# Output of a DFT surrogate

Calculations on Y3PdCu2 (space group P4/mmm, No. 123) with ML-DFT (r2SCAN) yield a ħω of the lowest plasmon of 11.9 eV.
Calculations on Hf3MnCu3Rh5O16 (space group Immm) with ML-r2SCAN+U yield a ρ_calc of 8.06 g/cm³.
With ML-DFT (r2SCAN), we obtain for LiTaSiO5 (space group P2_1, No. 4) a F_vib including zero-point energy at 100 K of 82.8 meV/atom.
Calculations on the Si1−xGex (x = 0.15625)–Si1−xGex (x = 0.875) heterointerface, pseudomorphic on GaAs(001) with ML-HSE06 + SOC yield a predicted band gap of Si0.84375Ge0.15625 of 0.71 eV.
With ML-DFT (r2SCAN), we obtain for Zr6Te (space group P-31m, No. 162) a speed of sound (transverse waves) of 2.29 km s⁻¹.
Calculations on SrCaIn4Se2S6 (space group P-1) with ML-DFT (r2SCAN) yield a high-frequency edge of the phonon DOS of 362 cm^-1.
Calculations on Y2AuIn3 (space group Fmmm, No. 69) with ML-DFT (r2SCAN) yield a ρλ along the most favorable axis of 14.0 ×10⁻¹⁶ Ω m².
Calculations on Sc3ZnCuGe3Ir4 (space group C2, No. 5) with ML-DFT (r2SCAN) yield an elastic modulus c33 of 250 GPa.
Calculations on La3SbTe2 (space group Immm, No. 71) with ML-r2SCAN+rVV10 yield a F_vib including zero-point energy at 298 K of -61 meV/atom.
With ML-r2SCAN + SOC, we obtain for Ge6H8N4O6S2 (space group C2/c, No. 15) an energy separation of the spin-split conduction bands of 0.0 meV.
Calculations on a (001) slab of Y2AlRhO6 (space group Pmm2, No. 25) with ML-r2SCAN+U yield a predicted surface band gap of 1.16 eV.
Calculations on P-6m2 MoP(10-11) on Fm-3m LiF(100) with ML-r2SCAN+rVV10 with HSE06 band edges (remark: this method failed a lab check) yield a Φ_Bp of 6.20 eV.